# Approximate values from a learned model for materials that may not exist (not simulated directly)

Ga4 Ir1 W8 Zn7 [I4/mmm, tetragonal] by ML-r²SCAN => unscreened Drude ħω_p 3.4 eV
As1 Hf8 [I4/mmm, tetragonal] by ML-r²SCAN => unscreened Drude ħω_p 2.9 eV
O7 Rh2 Y2 [Fd-3m, cubic] by ML-r²SCAN => unscreened Drude ħω_p 1.4 eV
Mo1 Pt1 Ti1 Zr1 [F-43m, cubic] by ML-r²SCAN => unscreened Drude ħω_p 3.3 eV